Approximate values from a learned model:

ML-DFT-r2SCAN run on praseodymium rhodium germanide PrRhGe (space group No. 62) finished: shear modulus = 40 GPa